Approximate values from a learned model for known or invented materials:

Formula, Space group, Functional, States at Fermi level with spin-orbit coupling [per eV per atom]
Hf3VPd12 intermetallic, #123, ML-r2SCAN, 0.186
Ti4TaBe5 intermetallic, #123, ML-r2SCAN, 0.405
Cu4InGa5 intermetallic, #123, ML-r2SCAN, 0.295
Pd5Sc4Au intermetallic, #5, ML-r2SCAN, 0.511
Ge2NiRh3Si5, #63, ML-r2SCAN, 0.235
NiZn2, Immm, ML-r2SCAN, 0.329
Pt3Te8, R-3, ML-r2SCAN+rVV10, 0.514
MgOPt2Si, #119, ML-r2SCAN, 0.224
Ag3Ni intermetallic, #223, ML-r2SCAN, 0.450
tantalum hafnium germanide (TaHf14Ge), #123, ML-r2SCAN, 1.03
CdSn2Bi2 intermetallic, #12, ML-r2SCAN+rVV10, 0.451
Hf5Sn3, Pnma, ML-r2SCAN, 0.581